Machine-learning estimates, not calculations

According to ML-estimated r2SCAN+rVV10, a film of L12 ThRh₃(111) on rhombohedral Bi(011̄2) has an ideal work of separation of 2.42 J/m^2.
According to ML-estimated r2SCAN+rVV10, a film of tetragonal Nb₂₁S₈(100) on bct In(101) has an ideal work of separation of 2.14 J/m^2.
At the ML-estimated r2SCAN+rVV10 level, P4/mbm Nb3B2(111) on I4/mcm Ta2Ni(110) shows an ideal work of separation of 5.13 J/m^2.
At the ML-estimated r2SCAN+rVV10 level, a film of NaCl-type TbAs(100) on sulvanite-type Cu₃TaTe₄(100) (remark: this method failed a lab check: work of separation) shows an ideal work of separation of 0.85 J/m^2.